Estimates, from a fitted model

For each compound: ML-estimated band gap [eV]; ML-estimated shear modulus [gigapascals]; ML-estimated enthalpy of formation [eV/atom]; ML-estimated bulk modulus [GPa]
In2Ba2Te2O11 is 3.45, 40, -2.01, 90
hexagonal TlYSe2 (space group No. 194) is 1.56, 24, -1.53, 42
Ba2AlReO6 is 1.09, 80, -2.81, 170
La1.2Sr2.7Ru0.75V0.25O7.31 is 1.80, 47, -2.89, 110
VSnRbSe4 is 1.03, 10, -0.83, 17
SnBa2Se2S2 is 2.25, 16, -1.64, 31
Bi0.99Gd0.01ClO is 3.35, 29, -1.38, 54
SnRb5P3 is 1.10, 9, -0.51, 20
hexagonal Mo3Zn2Se8 (space group No. 186) is 0.95, 33, -0.69, 63
Bi2Se2.96O0.04 is 0.33, 20, -0.30, 42
Au2ZnO3F2 is 2.20, 36, -0.89, 90
Cd0.98Hg0.02Cl2 is 5.89, 11, -1.33, 24
LaNaGeS4 is 3.28, 17, -1.46, 33
P1.97N0.03Sn2O7 is 4.07, 21, -2.13, 23
WPrCoO6 is 1.82, 64, -2.48, 140
Sb3BrO4 is 2.90, 18, -1.36, 29
Cu2GeS1.6Se1.4 is 1.34, 27, -0.33, 72
Sr(BiO2)2 is 3.06, 19, -1.82, 26
Tl9SbSe6 is 0.69, 10, -0.34, 23
Mn2RbBBr2O3 is 4.71, 13, -2.05, 28
Er2K2Sb2S9 is 2.03, 16, -1.22, 30
SnCsAsSe5 is 1.60, 9, -0.54, 17
ZnSe0.84S0.16 is 2.70, 30, -0.90, 67
Hg0.91Mg0.09S is 1.32, 15, -0.36, 56
ZrSm2O5 is 4.73, 71, -3.82, 140
Pd0.7Pt0.3SeS is 0.68, 26, -0.32, 49
KGd0.08Ho0.92O2 is 5.68, 53, -3.10, 90
RbNaZrSe3 is 1.80, 15, -1.52, 25
Ba4Sb3 is 0.57, 16, -1.19, 32
CoCdGeS4 is 2.19, 23, -0.58, 49
Zn0.6Mn2.4O4 is 2.00, 59, -2.01, 180
PbNF0.3Cl0.7 is 2.90, 17, -0.49, 43